| Crystal | Symmetry | Method | Refractive index at long wavelengths |
|---|---|---|---|
| S₂I₂O₁₁ | Pna2₁ | ML-r²SCAN+rVV10 shifted to the HSE06 gap | 1.91 |
| Sr6Mn4O15 | Pnma | ML-r²SCAN+U shifted to the HSE06 gap | 2.19 |
| K₄ZnHgSe₄O₁₆ | R3m | ML-r²SCAN shifted to the HSE06 gap | 1.71 |
| C11H16BrFNOPt | P-1 | ML-r²SCAN+rVV10 shifted to the HSE06 gap | 1.79 |
| Ag₂In₂SSe₃ | C2 | ML-r²SCAN+rVV10 shifted to the HSE06 gap | 2.69 |
| Ba₂Zn₂Sb₃ | C2/m | ML-r²SCAN+rVV10 shifted to the HSE06 gap | 3.70 |
| Cs₅CrBr₈ | Cmmm | ML-r²SCAN+U+rVV10 shifted to the HSE06 gap | 1.71 |
| NiGe3S8F48 | C2/m | ML-r²SCAN+rVV10 shifted to the HSE06 gap | 1.489 |
| Cs₂ThCl₈ | C2/m | ML-r²SCAN+rVV10 shifted to the HSE06 gap | 1.70 |
| LiBiAt₄ | C2/m | ML-r²SCAN shifted to the HSE06 gap + SOC | 3.09 |
| Ca₂Zn₃Tc₁₀O₄₀ | Pmm2 | ML-r²SCAN+rVV10 shifted to the HSE06 gap | 1.99 |
| Fr3Tl2Br9 | P-3m1 | ML-r²SCAN+rVV10 shifted to the HSE06 gap | 2.14 |
| RbZn3I6Br | I4 | ML-r²SCAN+rVV10 shifted to the HSE06 gap | 1.97 |
| ZnSnAsP | R3m | ML-r²SCAN shifted to the HSE06 gap | 3.45 |
| P2N7H12Br | Pnnm | ML-r²SCAN+rVV10 shifted to the HSE06 gap | 1.66 |
| Ba₄Cr₂TaS₉ | P321 | ML-r²SCAN shifted to the HSE06 gap | 2.64 |
| CdBi₂O₄ | Pnna | ML-r²SCAN+U shifted to the HSE06 gap | 2.20 |
| K₂Li₂TiO₄ | P1̄ | ML-r²SCAN shifted to the HSE06 gap | 1.70 |
| Ba₃Ca₃Mo₂N₈ | P2₁2₁2₁ | ML-r²SCAN shifted to the HSE06 gap | 2.36 |
| Fr4Ba3Bi2Mo2O14 | Cm | ML-r²SCAN shifted to the HSE06 gap | 2.06 |
| GeYAgTe2Se | Cmcm | ML-r²SCAN+rVV10 shifted to the HSE06 gap | 3.73 |
| MnHf(PO₄)₂ | P2₁/m | ML-r²SCAN+U shifted to the HSE06 gap | 1.71 |
| NaK₂CrF₆ | Fm3̄m | ML-r²SCAN shifted to the HSE06 gap | 1.445 |
| K₃CuSnSi₃ | Pmn2₁ | ML-r²SCAN shifted to the HSE06 gap | 2.91 |
| CaPbO2 | C2/c | ML-r²SCAN shifted to the HSE06 gap | 2.30 |
| C₁₄H₁₈N₄O₄ | P2₁/c | ML-r²SCAN+rVV10 shifted to the HSE06 gap | 1.76 |
| Al₂Cu₂TeSeO₁₁ | I4̄m2 | ML-r²SCAN shifted to the HSE06 gap | 1.91 |
| Tb₃Au₃Sb₄ | I4̄3d | ML-r²SCAN shifted to the HSE06 gap | 4.74 |
| Cs4RbNp3O12 | Immm | ML-r²SCAN shifted to the HSE06 gap | 1.95 |
| Li₃Ac₂BiS₆ | C2 | ML-r²SCAN shifted to the HSE06 gap + SOC | 2.57 |
| GaPoI | Pnnm | ML-r²SCAN shifted to the HSE06 gap + SOC | 2.92 |
| Cs₃Ba₂AuBi₂ | Cm | ML-r²SCAN+rVV10 shifted to the HSE06 gap | 3.00 |